Estimates, from a fitted model

ML-estimated band gap [eV]
RbTa$_{2}$Bi$_{4}$I$_{3}$O$_{19}$: 3.27
Ga$_{0.91}$In$_{0.09}$As$_{0.134}$Sb$_{0.866}$: 0.62
Na$_{2}$P$_{2}$WO$_{9}$: 3.58
MgMn$_{2}$C$_{2}$S$_{7}$: 3.08
Li2PdI6O18: 2.03
P6$_{3}$mc Pb$_{0.14}$Cd$_{0.86}$I$_{2}$: 2.90
Zn$_{0.6}$Mn$_{0.4}$Ga$_{2}$Se$_{4}$: 2.42
InP$_{0.87}$Sb$_{0.13}$: 1.04